Approximate values from a learned model for real and hypothetical materials

We ran an ML model of the study of a defect (r2SCAN+rVV10, against HSE06's band edges, with one trapped carrier's self-interaction removed) on arsenic-site selenium in B5As3S3 in Pna21, No. 33 (remark: further charges may be stable) and found that its formation energy of the defect with the Fermi level at mid-gap, under growth conditions that favour it is 1.62 eV. When a sodium interstitial defect in cerium copper aluminum selenide CeCuAl2Se4 in I-42m, No. 121 (at the chemical potential limit most favorable to the defect) is calculated with ML-r2SCAN with HSE06 band edges (remark: further charges may be stable), the ΔH_f (E_F = E_VBM + E_g/2) is 1.66 eV. When a zinc-on-yttrium antisite in zinc yttrium oxide ZnY2O4 in I-4, No. 82 (at the chemical potential limit most favorable to the defect) is calculated with ML-r2SCAN+rVV10 with HSE06 band edges (remark: further charges may be stable), the ΔH_f (E_F = E_VBM + E_g/2) is 0.70 eV. When a terbium-on-phosphorus antisite in TbPS3 in Pnma, No. 62 (at the chemical potential limit most favorable to the defect) is calculated with ML-r2SCAN+rVV10 with HSE06 band edges (remark: further charges may be stable), the ΔH_f (E_F = E_VBM + E_g/2) is 1.21 eV.